# Surrogate-model predictions (not first-principles results)

When monoclinic CoRb2Cl4 [P21/m] is calculated with ML-r2SCAN+U+rVV10, the ΔE to next VB (same spin) is 0.002 eV.